Surrogate-model predictions

compound; theory; remark; work of separation [J/m²]
YbIn(110) on TiSi₂(001) [Cmcm]; ML-estimated r2SCAN+rVV10; -; 1.94
Ta-ended Ta₂N(0001)–V(110) interface; ML-estimated r2SCAN+rVV10; this method has passed no lab check, and failed one on pairs that react; 5.64
PmPo(100) on IrO₂(100); ML-estimated r2SCAN+rVV10; -; 3.03
Cmcm Pd3S(110) on P63/mmc Be(0001); ML-estimated r2SCAN+rVV10; -; 2.88
MnIr(110) on HfSi(001); ML-estimated r2SCAN+rVV10; -; 4.34
Pm-3n Nb3Au(100) on C2/m ZnV2O6(001); ML-estimated r2SCAN+rVV10; this method failed a lab check: work of separation; 2.65
Hf₃Si₂(100) on Te(101̄0); ML-estimated r2SCAN+rVV10; this method failed a lab check: work of separation; 2.82
P63/mmc AlTi4N3(0001) on Cmcm Pd3Te2(110); ML-estimated r2SCAN+rVV10; -; 4.01
LiGa(111) on Sb₂Te₂Se(0001); ML-estimated r2SCAN+rVV10; this method failed a lab check: work of separation; 0.54
VNi₃(112) on rhombohedral Al₂O₃(0001); ML-estimated r2SCAN+rVV10; this method failed a lab check: work of separation; 1.97
fcc Co(110) on hexagonal CdS(112̄0); ML-estimated r2SCAN+rVV10; this method failed a lab check: work of separation; 1.76
P6/mmm LaCu2(10-10) on P63/mmc WSe2(0001); ML-estimated r2SCAN+rVV10; this method failed a lab check: work of separation; 1.02